Surrogate-model predictions

Calculations on Fm-3m Co(111) on Pm-3m Ni3Ge(111) with surrogate r2SCAN+rVV10 yield a work of separation of 4.4 J/m².
Calculations on hexagonal hafnium(10-10) on a monoclinic tantalum diantimonide (001) substrate with surrogate r2SCAN+rVV10 yield a work of separation of 3.4 J/m².
Calculations on tetragonal CoPt(001) on an orthorhombic potassium sulfate (001) substrate with surrogate r2SCAN+rVV10 (remark: this method failed a lab check: work of separation) yield a work of separation of 0.2 J/m².
Calculations on hexagonal SrAg5(0001) on an α-GaF3(0001) substrate with surrogate r2SCAN+rVV10 (remark: this method failed a lab check: work of separation) yield a work of separation of 2.2 J/m².
With surrogate r2SCAN+rVV10, we obtain for tetragonal ditantalum silicide (101) on an orthorhombic bismuth indate (010) substrate (remark: this method failed a lab check: work of separation) a work of separation of 2.8 J/m².
With surrogate r2SCAN+rVV10, we obtain for cubic MgPd(100) on a hexagonal tantalum disulfide (0001) substrate a work of separation of 2.2 J/m².
With surrogate r2SCAN+rVV10, we obtain for silica(100) (I-42d) on a cubic rubidium selenide (111) substrate a work of separation of 0.6 J/m².
With surrogate r2SCAN+rVV10, we obtain for rhombohedral thallium bismuth sulfide (10-14) on a titanium dioxide (101) (P42/mnm) substrate a work of separation of 0.8 J/m².